{"compound": "Si31C", "space_group": "I-43m, No. 217", "system": "temperature: 300", "method": "ML-r2SCAN meta-GGA", "mean lattice thermal conductivity with one isotope of each element at 300 K by the Boltzmann equation in r2SCAN [W/(m K)]": 44}
{"compound": "amorphous Na40Si12S48", "method": "ML-r²SCAN+rVV10", "remark": "a learned potential made the glass", "Young's modulus [GPa]": 25.7}
{"compound": "trigonal ZrS2 (0001) grown on trigonal Ge2Sb2Te5 (0001)", "method": "ML-r²SCAN+rVV10 with HSE06 band edges", "valence offset (film less substrate) [eV]": -1.48}
{"compound": "Sc4MgHfOs4", "space_group": "P4/m, No. 83", "method": "ML-r2SCAN meta-GGA", "bulk modulus [GPa]": 146}
{"compound": "SnB6RuO12", "space_group": "I2_13, No. 199", "method": "ML-r2SCAN meta-GGA", "electronic permittivity": 3.14}
{"compound": "YCo2Pd", "space_group": "Pnma, No. 62", "method": "ML-r2SCAN meta-GGA", "shear modulus [GPa]": 41.5}
{"compound": "B7RuC2Cl12O2", "space_group": "Pmm2, No. 25", "system": "(001) surface, from the bulk band edges", "method": "ML-HSE06 hybrid DFT", "ionization energy [eV]": 7.08}
{"compound": "Ta4Mn4SnSe10", "space_group": "R-3m", "system": "Sn and Mn on each other's sites, charge: 0", "method": "ML-r2SCAN meta-GGA", "energy to exchange two nearby atoms [eV]": 1.12}
{"compound": "Ge19K59Se22 glass", "method": "ML-r²SCAN+rVV10", "remark": "a learned potential made the glass", "density [g/cm³]": 3.51}
{"compound": "Cr solute in Pd at 550 K", "method": "ML-r2SCAN meta-GGA", "free energy of segregation to grain boundaries [eV]": -0.06}
{"compound": "Sc3Ti4Ge2N10", "space_group": "P-3m1", "method": "ML-r2SCAN meta-GGA", "plasma frequency [eV]": 2.70}
{"compound": "As3Se2S", "space_group": "P-3m1", "method": "ML-r²SCAN+D4", "energy of formation [eV/atom]": -0.06}
{"compound": "Sc3Be on amorphous ZrO2", "method": "ML-r2SCAN meta-GGA", "remark": "a learned potential made the glass", "unrelaxed work of separation [J/m²]": 4.86}
{"compound": "calcium carbonate", "space_group": "R-3c, No. 167", "method": "ML-r2SCAN meta-GGA", "remark": "without LO-TO splitting", "top optical phonon [cm-1]": 1448}
{"compound": "Sr6Li3Y4Re3Te8O40", "space_group": "P-1", "system": "(010) surface, from the bulk band edges", "method": "ML-HSE06 hybrid DFT", "ionization energy [eV]": 6.20}
{"compound": "monolayer ZrNCl/Co (10-10)", "method": "ML-r²SCAN+rVV10 with HSE06 band edges", "remark": "this method failed a lab check", "electron barrier [eV]": 0.12}
{"compound": "Al0.6Hf0.4O0.696N0.669 glass", "method": "ML-r²SCAN with HSE06's shift", "remark": "a learned potential made the glass; this method failed a lab check", "estimated Tauc gap [eV]": 3.80}
{"compound": "germanium disulfide", "space_group": "Fdd2, No. 43", "system": "F-for-S substitution (F_S)", "method": "ML-r²SCAN+rVV10 with HSE06 band edges", "remark": "further charges may be stable", "transition level above valence band (+1/0) [eV]": 1.78}
{"compound": "Ac4Ce7ThNp4O32", "space_group": "P-4, No. 81", "method": "ML-r²SCAN+U", "hole mass [m_e]": 10.6}
{"compound": "Ga0.125Al0.875Sb/Al0.5In0.5As interface on a (001) InP substrate", "method": "ML-HSE06 + SOC", "remark": "this method failed a lab check", "electron barrier from the first layer into the second [eV]": -0.38}
{"compound": "MgP4O6Cl10", "space_group": "P-1, No. 2", "system": "temperature: 300 K", "method": "ML-r2SCAN meta-GGA", "isotopically pure lattice thermal conductivity [W/(m K)]": 0.61}
{"compound": "In0.375Ga0.625As0.0625Sb0.9375/In0.1875Al0.125Ga0.6875P interface on a (001) AlAs0.875P0.125 substrate", "method": "ML-HSE06 + SOC", "remark": "this method failed a lab check", "electron barrier from the first layer into the second [eV]": 0.34}
{"compound": "KC4O2F2", "space_group": "P4/nbm, No. 125", "method": "ML-r2SCAN meta-GGA", "estimated band gap [eV]": 3.63}
{"compound": "Ba4ZnIr2Ru2", "space_group": "P1", "system": "(001) surface", "method": "ML-r2SCAN meta-GGA", "surface energy [J/m2]": 0.30}
{"compound": "La2PdSiO6", "space_group": "P-1, No. 2", "system": "La vacancy migration, ion charge: 2, path: the easiest", "method": "ML-r²SCAN on a learned potential's paths", "migration barrier [eV]": 2.18}
{"compound": "Mg2ScSe3", "space_group": "C2/m", "method": "ML-rev-vdW-DF2", "energy of formation [eV/atom]": -1.41}
{"compound": "LaZrTiAu2", "space_group": "Cm, No. 8", "method": "ML-r2SCAN meta-GGA", "shear modulus [GPa]": 29.6}
{"compound": "Cs3MgInSn3", "space_group": "Pm, No. 6", "method": "ML-r2SCAN meta-GGA", "static permittivity": 13.2}
{"compound": "Cr3Fe3SnIrF24", "space_group": "R3m, No. 160", "method": "ML-r²SCAN+U", "mean electron mass [m_e]": 10.6}
{"compound": "Ag2CaSiS4", "space_group": "I-42m, No. 121", "method": "ML-r2SCAN meta-GGA", "mean electron mass [m_e]": 0.273}
{"compound": "ordered GeTe0.75S0.25", "space_group": "Pmn2_1, No. 31", "system": "(110) surface", "method": "an ML model of the study of adsorption in HSE06 (starting from r²SCAN+rVV10's structures)", "adsorption energy of O by HSE06 [eV]": 1.32}
{"compound": "Re (0001)/SrO (110) interface", "method": "ML-r²SCAN+rVV10 with HSE06 band edges", "electron barrier [eV]": 1.33}